Fd-3m ZrW2(100) on Fm-3m SrH2(111)
functional: ML-r²SCAN+rVV10 with HSE06 band edges
remark: this method failed a lab check
Φ_Bn: 0.77 eV

LiF (100) covered by NbO2 (101)
functional: ML-r²SCAN+rVV10 with HSE06 band edges
valence band step from LiF to NbO2: 5.24 eV

YSb3Se6 (space group Cmce)
functional: ML-r2SCAN
enthalpy of formation: -0.72 eV per atom

R-3m Y2C(10-14) on P-1 HfZrO4(001) [baddeleyite (001)]
functional: ML-r²SCAN+rVV10 with HSE06 band edges
remark: this method failed a lab check
Φ_Bn: 0.80 eV